Estimates, from a fitted model

# ML-estimated band gap energy [eV]; ML-estimated bulk modulus [GPa]
Cl4 Cu1 Sc1: 3.15 21.9
Hf0.85C0.15O2: 5.59 200
Sr2ZnS2: 2.75 51
Sr2Ni0.26Zn0.74TeO6: 4.02 137
Cr2 O8 Pb1 Tb1: 1.99 83
Bi6 O11 Ru1: 1.46 69
cubic Zn0.5Be0.5Se (F-43m): 3.72 76
Cs2AgBiI0.23Br5.77: 2.17 23.2
Ag0.97Tl0.03CdAsS3: 2.12 36.3
Ca0.75Sr0.25Be2N2: 3.28 109
KCdAs: 0.43 31.3
orthorhombic As1 Ni1 O4 Rb1 (Pna21): 3.62 55
In1.83Cu0.17Se2.65: 1.32 35.2
ScTeCuO: 1.45 79
Al1 In1 Te4 Tl2: 1.05 21.4
Na2 S3 Sn1: 2.73 24.7
Zn0.83Hg0.17Se: 1.63 61
tetragonal ErV2Pr0.95Nd0.05O8 (I41/amd): 3.45 120
MgZn2.97Cu0.03Te4: 2.41 45.7
Be4SnTe9Tl4Zn2: 1.20 30.0
Gd2 O6 Sn1 Zn1: 4.63 162
BaNdAgSe3: 2.10 46.7
Br3 Hg1 K1: 3.10 17.2
Cu3KSe5Y2: 1.73 49.2